Estimates, from a fitted model

For each compound: ML-estimated band gap E_g [electronvolts]; ML-estimated enthalpy of formation ΔH_f [eV/atom]; ML-estimated static dielectric constant; ML-estimated thermal conductivity [W/(m K)]; ML-estimated volume per atom [Å³]
ZnTaTe3: 0.31, -0.43, 20.8, 0.99, 28
Mg3Si0.36Ge0.7N0.97O0.05: 1.11, -0.64, 20.9, 3.39, 15.4
C10P2N13: 4.55, 0.47, 4.00, 10.6, 16.0
RbAu3S0.08Se1.92: 1.83, -0.38, 9.7, 0.62, 28
MgGeN0.6O1.4: 3.51, -1.79, 8.9, 6.9, 13.1
NdNaSe2: 2.84, -1.90, 13.6, 2.41, 27
I0.8Cl0.2: 1.40, -0.15, 4.95, 0.62, 41
Ag2Ca5Sr2GeS10: 2.64, -1.74, 13.5, 0.76, 22
TiTa8Rb4P4O34 [P-4m2]: 3.78, -2.88, 29.8, 2.11, 14.6
Mg0.85Fe0.15Rh2O4: 2.02, -1.51, 10.3, 9.6, 11.1
PtHgK2Cl6 [I4/mmm]: 2.39, -1.31, 8.6, 0.55, 27
In2Li2SiO6: 4.64, -2.36, 9.7, 4.69, 11.2
Zr0.4Ti0.6O2: 3.55, -3.46, 46.0, 3.60, 11.1
Y0.2Lu1.8O3: 5.72, -3.90, 12.4, 6.6, 14.1
Dy4Ce(SeS)4: 1.25, -2.22, 17.8, 1.14, 24
BiEuS3: 1.04, -1.27, 28.3, 1.11, 24